Machine-learning estimates for real and hypothetical materials (not calculations).

| Compound | Method | Remark | Interface separation energy [J/m²] |
|---|---|---|---|
| orthorhombic Ca₂Si(001)/cubic BP(110) interface | ML-r2SCAN+rVV10 | this method failed a lab check | 1.60 |
| monoclinic Ta₂Se₃(101̄)/orthorhombic Na₃AgO₂(110) interface | ML-r2SCAN+rVV10 | this method failed a lab check | 0.82 |
| R3m MoS2(0001) on P-3m1 PtSe2(0001) | ML-r2SCAN+rVV10 | this method failed a lab check | 0.34 |
| 1T'-MoTe₂(001)/monoclinic HfS₃(001) interface | ML-r2SCAN+rVV10 | this method failed a lab check | 0.29 |
| Pm-3n V3Sb(110) on I4/m Ba2CaWO6(112) | ML-r2SCAN+rVV10 | this method failed a lab check | 2.72 |
| cubic InAs(110)/cubic Si(100) interface | ML-r2SCAN+rVV10 | this method failed a lab check | 1.54 |
| monoclinic ZnWO₄(010)/orthorhombic ZrTe₅(010) interface | ML-r2SCAN+rVV10 | this method failed a lab check | 0.30 |
| hexagonal BeO(101̄0)/cubic Ge(100) interface | ML-r2SCAN+rVV10 | this method failed a lab check | 0.55 |
| tetragonal WSi₂(101)/YGaO₃(100) [Pnma] interface | ML-r2SCAN+rVV10 | this method failed a lab check | 1.72 |
| hexagonal TaB₂(101̄1)/rhombohedral LaAlO₃(0001) interface | ML-r2SCAN+rVV10 | this method failed a lab check | 1.12 |
| antifluorite Na₂O(111)/cubic CdTe(110) interface | ML-r2SCAN+rVV10 | this method failed a lab check | 0.27 |
| Pna21 ZnCl2(010) on Cc Cu2GeSe3(010) | ML-r2SCAN+rVV10 | this method failed a lab check | 0.66 |